Neural-network predictions for possibly hypothetical materials (not simulated directly):

P63/m Nb3Te4(10-10) on Fm-3m CsH(100) was studied in ML-r²SCAN+rVV10 with HSE06 band edges (remark: this method failed a lab check), where its electron injection barrier equals 1.17 eV.

AgSn2SbS4 (I-42m) was studied in ML-r2SCAN (remark: without LO-TO splitting), where its highest-frequency Γ mode without LO–TO splitting equals 278 cm⁻¹.

Ce7Sc16Ni8RuO48 (#12) was studied in ML-r2SCAN, where its formation enthalpy equals -3.17 eV atom⁻¹.

CaMnSb2O6 (C2/c) was studied in ML-HSE06, where its estimated energy gap equals 2.77 eV.

Within ML-r²SCAN+rVV10 with HSE06 band edges, a hexagonal YGa2(10-11) contact on antifluorite Na2O(111) (remark: this method failed a lab check) is found to have an electron injection barrier of 1.46 eV.

Within ML-r²SCAN+rVV10 with HSE06 band edges, a film of V(110) on C(110) (diamond structure) is found to have an electron injection barrier of 4.02 eV.

Within ML-r²SCAN+rVV10, Cu3NbTe2Se2 (Cmm2) is found to have an estimated energy gap of 1.13 eV.

Within an ML model of the study of a defect (r²SCAN+rVV10, against HSE06's band edges, with one trapped carrier's self-interaction removed), a magnesium-for-aluminum substitution in Al2Te2Se (#9) (remark: further charges may be stable) is found to have an E_form (mid-gap Fermi level, growth conditions favoring the defect) of 0.33 eV.

The (11-24) surface of CaFePuO6 (P-31c) was studied in ML-r2SCAN, where its ionization potential equals 6.21 eV.

the monolayer GaSe/Cd(0001) interface was studied in ML-r²SCAN+rVV10 with HSE06 band edges (remark: this method failed a lab check), where its electron injection barrier equals 0.51 eV.

Within ML-r²SCAN with HSE06 band edges, In vacancy in Zr3InW2N9 (P21) (in the growth that favours it most) (remark: further charges may be stable) is found to have a formation energy (EF = Eg/2) of 4.27 eV.

Within ML-r²SCAN+rVV10, Pm-3m LaAlO3(110) on P3121 GaAsO4(01-12) (remark: this method failed a lab check) is found to have a work of separation of 1.61 J/m².